# Approximate values from a learned model for real and hypothetical materials (not first-principles results)

[ML-r2SCAN] Zn5Ga (P4/mmm): intraband plasma energy at the r2SCAN level = 9.9 eV
[ML-r2SCAN] orthorhombic CoNi4Pt5 (Pmmm): plasma frequency ω_p = 6.1 eV
[ML-r2SCAN] cubic ScPdAuGa (F-43m): ΔH_f = -0.8 eV atom⁻¹
[ML-TASK] Re2Si3Ge3P6 (P3m1): estimated band-gap energy = 0.6 eV